Estimated by a model fitted to DFT

lead tetrafluoride (001) with a lithium hydride (100) overlayer / ML-estimated r2SCAN+rVV10 / work per unit area to separate the interface into two free surfaces: 1.56 J m⁻²